Source of all values: a machine-learned model estimating the named method's output, not calculations or measurements. Some random noise has been added.

Based on ML-predicted r2SCAN, the energy of segregation (dopant at the optimal interface site minus dopant in the semiconductor) for interstitial B where PdGe (MnP type) meets Si(001) (remark: an idealized interface) is estimated at -2.7 eV.
Estimated solute segregation energy (energy with the dopant at its preferred interface site less that with it in the semiconductor) for interstitial Sc at the buried interface of Pd (fcc)-covered Ge(001) (remark: an idealized interface) (ML-predicted r2SCAN): about -1.86 eV.
The short answer is that the ML-predicted r2SCAN interface segregation energy (lowest-energy interface site minus semiconductor bulk site) for the Yb/Si(110) interface with Ge on the Si sublattice (remark: an idealized interface) is -0.4 eV.
ML-predicted r2SCAN predicts the interfacial segregation energy (energy at the preferred interface site, taking the semiconductor interior as zero) for interstitial Mn at the interface of Si(110) with an overlayer of Y2Au (remark: an idealized interface) to be -1.58 eV.
The value we adopt for the ML-predicted r2SCAN segregation energy per dopant atom of one F atom in an interstitial position at the boundary between Si(110) and a film of Zr3Au (relaxed from COD 1510331) (remark: an idealized interface) is -1.27 eV.
The ML-predicted r2SCAN value of the segregation energy (minimum dopant energy over interface sites minus its energy within the semiconductor) for Be occupying one Ge site placed at the YSn3-on-Ge(001) interface (remark: an idealized interface) is about -0.72 eV.
